Within ML-DFT-r2SCAN, Rh$_5$MgAs$_2$ (Immm) is found to have an interband ε2 (0.75 eV) of 45.